A fitted model's guesses for known or invented materials.

With ML-HSE06 with spin–orbit coupling, we obtain for the junction between ZnₓMg₁₋ₓSe (x = 0.875) and InₓAl₁₋ₓAs (x = 0.0625), (001) orientation, at the in-plane lattice constant of Zn₀.₆₂₅Cd₀.₃₇₅Se (remark: this method failed a lab check) a band offset VBM(Zn₀.₈₇₅Mg₀.₁₂₅Se) − VBM(In₀.₀₆₂₅Al₀.₉₃₇₅As) of -0.6 eV.
Calculations on the junction between InP and In₀.₆₂₅Al₀.₃₇₅As₀.₈₇₅Sb₀.₁₂₅, (001) orientation, at the in-plane lattice constant of AlSb with ML-HSE06 with spin–orbit coupling (remark: this method failed a lab check) yield a band offset VBM(InP) − VBM(In₀.₆₂₅Al₀.₃₇₅As₀.₈₇₅Sb₀.₁₂₅) of -0.3 eV.
With ML-HSE06 with spin–orbit coupling, we obtain for Al0.0625Ga0.9375Sb/In0.1875Al0.3125Ga0.5Sb on GaSb(110) (remark: this method failed a lab check) a band offset VBM(Al₀.₀₆₂₅Ga₀.₉₃₇₅Sb) − VBM(In₀.₁₈₇₅Al₀.₃₁₂₅Ga₀.₅Sb) of 0.0 eV.
With ML-HSE06 with spin–orbit coupling, we obtain for the junction between In₀.₄₃₇₅Ga₀.₅₆₂₅As₀.₉₃₇₅Sb₀.₀₆₂₅ and MgSe, (001) orientation, at the in-plane lattice constant of GaSb (remark: this method failed a lab check) a band offset VBM(In₀.₄₃₇₅Ga₀.₅₆₂₅As₀.₉₃₇₅Sb₀.₀₆₂₅) − VBM(MgSe) of 1.9 eV.
Calculations on the junction between InAs₁₋ₓPₓ (x = 0.9375) and InAs, (001) orientation, at the in-plane lattice constant of InAs₀.₂₅P₀.₇₅ with ML-HSE06 with spin–orbit coupling (remark: this method failed a lab check) yield a band offset VBM(InAs₀.₀₆₂₅P₀.₉₃₇₅) − VBM(InAs) of -0.5 eV.
With ML-HSE06 with spin–orbit coupling, we obtain for the junction between In₀.₁₈₇₅Ga₀.₈₁₂₅As₀.₆₂₅P₀.₁₂₅Sb₀.₂₅ and GaAs, (110) orientation, at the in-plane lattice constant of InP (remark: this method failed a lab check) a band offset VBM(In₀.₁₈₇₅Ga₀.₈₁₂₅As₀.₆₂₅P₀.₁₂₅Sb₀.₂₅) − VBM(GaAs) of 0.1 eV.
With ML-HSE06 with spin–orbit coupling, we obtain for Si0.9375Ge0.0625/Al0.3125Ga0.6875P on GaAs(001) (remark: this method failed a lab check) a band offset VBM(Si₀.₉₃₇₅Ge₀.₀₆₂₅) − VBM(Al₀.₃₁₂₅Ga₀.₆₈₇₅P) of 0.4 eV.
With ML-HSE06 with spin–orbit coupling, we obtain for Cd0.0625Mg0.9375Se0.6875Te0.3125/In0.1875Al0.8125As on In0.35Ga0.65As(001) (remark: this method failed a lab check) a band offset VBM(Cd₀.₀₆₂₅Mg₀.₉₃₇₅Se₀.₆₈₇₅Te₀.₃₁₂₅) − VBM(In₀.₁₈₇₅Al₀.₈₁₂₅As) of -0.6 eV.
Calculations on the junction between InₓAl₁₋ₓP (x = 0.6875) and MgSe, (110) orientation, at the in-plane lattice constant of GaAs with ML-HSE06 with spin–orbit coupling (remark: this method failed a lab check) yield a band offset VBM(In₀.₆₈₇₅Al₀.₃₁₂₅P) − VBM(MgSe) of 1.3 eV.
Calculations on Al0.125Ga0.875N/In0.1875Al0.4375Ga0.375N on GaN(10−10) with ML-HSE06 with spin–orbit coupling (remark: this method failed a lab check) yield a band offset VBM(Al₀.₁₂₅Ga₀.₈₇₅N) − VBM(In₀.₁₈₇₅Al₀.₄₃₇₅Ga₀.₃₇₅N) of 0.0 eV.
Calculations on the junction between HgₓMg₁₋ₓTe (x = 0.1875) and InP, (001) orientation, at the in-plane lattice constant of CdTe with ML-HSE06 with spin–orbit coupling (remark: this method failed a lab check) yield a band offset VBM(Hg₀.₁₈₇₅Mg₀.₈₁₂₅Te) − VBM(InP) of -0.5 eV.
Calculations on the junction between Si₁₋ₓGeₓ (x = 0.25) and Si₁₋ₓGeₓ (x = 0.5), (001) orientation, at the in-plane lattice constant of In₀.₂₅Ga₀.₇₅As with ML-HSE06 with spin–orbit coupling (remark: this method failed a lab check) yield a band offset VBM(Si₀.₇₅Ge₀.₂₅) − VBM(Si₀.₅Ge₀.₅) of -0.1 eV.
With ML-HSE06 with spin–orbit coupling, we obtain for the junction between InₓAl₁₋ₓAs (x = 0.8125) and InₓAl₁₋ₓAs (x = 0.9375), (001) orientation, at the in-plane lattice constant of GaSb (remark: this method failed a lab check) a band offset VBM(In₀.₈₁₂₅Al₀.₁₈₇₅As) − VBM(In₀.₉₃₇₅Al₀.₀₆₂₅As) of 0.0 eV.
With ML-HSE06 with spin–orbit coupling, we obtain for the junction between InP and In₀.₅Al₀.₄₃₇₅Ga₀.₀₆₂₅As, (001) orientation, at the in-plane lattice constant of In₀.₃₇₅Al₀.₆₂₅As (remark: this method failed a lab check) a band offset VBM(InP) − VBM(In₀.₅Al₀.₄₃₇₅Ga₀.₀₆₂₅As) of -0.2 eV.
With ML-HSE06 with spin–orbit coupling, we obtain for In0.8125Al0.1875As0.125P0.875/AlAs on GaSb(001) (remark: this method failed a lab check) a band offset VBM(In₀.₈₁₂₅Al₀.₁₈₇₅As₀.₁₂₅P₀.₈₇₅) − VBM(AlAs) of -0.1 eV.
With ML-HSE06 with spin–orbit coupling, we obtain for In0.8125Al0.1875As0.4375P0.5625/In0.4375Ga0.5625As on In0.6875Ga0.3125As(001) (remark: this method failed a lab check) a band offset VBM(In₀.₈₁₂₅Al₀.₁₈₇₅As₀.₄₃₇₅P₀.₅₆₂₅) − VBM(In₀.₄₃₇₅Ga₀.₅₆₂₅As) of -0.3 eV.
Calculations on the junction between AlₓGa₁₋ₓP (x = 0.9375) and AlAs₁₋ₓPₓ (x = 0.5), (001) orientation, at the in-plane lattice constant of Ge with ML-HSE06 with spin–orbit coupling (remark: this method failed a lab check) yield a band offset VBM(Al₀.₉₃₇₅Ga₀.₀₆₂₅P) − VBM(AlAs₀.₅P₀.₅) of -0.1 eV.
With ML-HSE06 with spin–orbit coupling, we obtain for the junction between AlAs₁₋ₓPₓ (x = 0.1875) and Si₁₋ₓGeₓ (x = 0.59375), (001) orientation, at the in-plane lattice constant of GaAs₀.₅P₀.₅ (remark: this method failed a lab check) a band offset VBM(AlAs₀.₈₁₂₅P₀.₁₈₇₅) − VBM(Si₀.₄₀₆₂₅Ge₀.₅₉₃₇₅) of -0.9 eV.
With ML-HSE06 with spin–orbit coupling, we obtain for the junction between InₓGa₁₋ₓAs (x = 0.25) and InₓAl₁₋ₓP (x = 0.6875), (001) orientation, at the in-plane lattice constant of GaAs (remark: this method failed a lab check) a band offset VBM(In₀.₂₅Ga₀.₇₅As) − VBM(In₀.₆₈₇₅Al₀.₃₁₂₅P) of 0.7 eV.
With ML-HSE06 with spin–orbit coupling, we obtain for Hg0.5Zn0.3125Mg0.1875Te/MgTe on CdTe(110) (remark: this method failed a lab check) a band offset VBM(Hg₀.₅Zn₀.₃₁₂₅Mg₀.₁₈₇₅Te) − VBM(MgTe) of 0.8 eV.
Calculations on In0.5625Ga0.4375P/InP on Ge(110) with ML-HSE06 with spin–orbit coupling (remark: this method failed a lab check) yield a band offset VBM(In₀.₅₆₂₅Ga₀.₄₃₇₅P) − VBM(InP) of -0.2 eV.
Calculations on the junction between ZnSe and AlₓGa₁₋ₓAs (x = 0.6875), (001) orientation, at the in-plane lattice constant of InAs with ML-HSE06 with spin–orbit coupling (remark: this method failed a lab check) yield a band offset VBM(ZnSe) − VBM(Al₀.₆₈₇₅Ga₀.₃₁₂₅As) of -0.5 eV.
Calculations on the junction between AlₓGa₁₋ₓSb (x = 0.3125) and InₓGa₁₋ₓAs (x = 0.1875), (110) orientation, at the in-plane lattice constant of GaSb with ML-HSE06 with spin–orbit coupling (remark: this method failed a lab check) yield a band offset VBM(Al₀.₃₁₂₅Ga₀.₆₈₇₅Sb) − VBM(In₀.₁₈₇₅Ga₀.₈₁₂₅As) of 0.2 eV.
With ML-HSE06 with spin–orbit coupling, we obtain for GaSb/In0.375Al0.625As0.4375Sb0.5625 on In0.125Al0.875Sb(001) (remark: this method failed a lab check) a band offset VBM(GaSb) − VBM(In₀.₃₇₅Al₀.₆₂₅As₀.₄₃₇₅Sb₀.₅₆₂₅) of 0.5 eV.
With ML-HSE06 with spin–orbit coupling, we obtain for the junction between Si₁₋ₓGeₓ (x = 0.625) and Hg₀.₃₁₂₅Zn₀.₆₈₇₅S₀.₆₈₇₅Se₀.₃₁₂₅, (001) orientation, at the in-plane lattice constant of GaAs (remark: this method failed a lab check) a band offset VBM(Si₀.₃₇₅Ge₀.₆₂₅) − VBM(Hg₀.₃₁₂₅Zn₀.₆₈₇₅S₀.₆₈₇₅Se₀.₃₁₂₅) of 1.2 eV.
With ML-HSE06 with spin–orbit coupling, we obtain for AlAs0.625Sb0.375/In0.5Al0.5As0.875Sb0.125 on GaSb(001) (remark: this method failed a lab check) a band offset VBM(AlAs₀.₆₂₅Sb₀.₃₇₅) − VBM(In₀.₅Al₀.₅As₀.₈₇₅Sb₀.₁₂₅) of 0.0 eV.
With ML-HSE06 with spin–orbit coupling, we obtain for the junction between In₀.₄₃₇₅Al₀.₃₁₂₅Ga₀.₂₅As₀.₄₃₇₅P₀.₅₆₂₅ and InP, (001) orientation, at the in-plane lattice constant of AlAs (remark: this method failed a lab check) a band offset VBM(In₀.₄₃₇₅Al₀.₃₁₂₅Ga₀.₂₅As₀.₄₃₇₅P₀.₅₆₂₅) − VBM(InP) of -0.1 eV.
With ML-HSE06 with spin–orbit coupling, we obtain for the junction between In₀.₆₈₇₅Al₀.₃₁₂₅As₀.₅P₀.₅ and In₀.₀₆₂₅Al₀.₉₃₇₅As₀.₅₆₂₅Sb₀.₄₃₇₅, (001) orientation, at the in-plane lattice constant of In₀.₇₅Al₀.₂₅P (remark: this method failed a lab check) a band offset VBM(In₀.₆₈₇₅Al₀.₃₁₂₅As₀.₅P₀.₅) − VBM(In₀.₀₆₂₅Al₀.₉₃₇₅As₀.₅₆₂₅Sb₀.₄₃₇₅) of -0.4 eV.
With ML-HSE06 with spin–orbit coupling, we obtain for the junction between Si and Si₀.₁₈₇₅Ge₀.₇₁₈₇₅Sn₀.₀₉₃₇₅, (001) orientation, at the in-plane lattice constant of Ge (remark: this method failed a lab check) a band offset VBM(Si) − VBM(Si₀.₁₈₇₅Ge₀.₇₁₈₇₅Sn₀.₀₉₃₇₅) of -0.5 eV.
With ML-HSE06 with spin–orbit coupling, we obtain for In0.4375Al0.5Ga0.0625As0.75Sb0.25/In0.4375Al0.25Ga0.3125As0.4375Sb0.5625 on InP(001) (remark: this method failed a lab check) a band offset VBM(In₀.₄₃₇₅Al₀.₅Ga₀.₀₆₂₅As₀.₇₅Sb₀.₂₅) − VBM(In₀.₄₃₇₅Al₀.₂₅Ga₀.₃₁₂₅As₀.₄₃₇₅Sb₀.₅₆₂₅) of -0.4 eV.
With ML-HSE06 with spin–orbit coupling, we obtain for the junction between Zn₀.₀₆₂₅Cd₀.₉₃₇₅S₀.₇₅Se₀.₂₅ and GaAs₁₋ₓSbₓ (x = 0.75), (001) orientation, at the in-plane lattice constant of GaAs (remark: this method failed a lab check) a band offset VBM(Zn₀.₀₆₂₅Cd₀.₉₃₇₅S₀.₇₅Se₀.₂₅) − VBM(GaAs₀.₂₅Sb₀.₇₅) of -1.9 eV.
Calculations on the junction between In₀.₅Al₀.₅As₀.₆₈₇₅P₀.₃₁₂₅ and InₓAl₁₋ₓAs (x = 0.75), (001) orientation, at the in-plane lattice constant of InAs with ML-HSE06 with spin–orbit coupling (remark: this method failed a lab check) yield a band offset VBM(In₀.₅Al₀.₅As₀.₆₈₇₅P₀.₃₁₂₅) − VBM(In₀.₇₅Al₀.₂₅As) of -0.1 eV.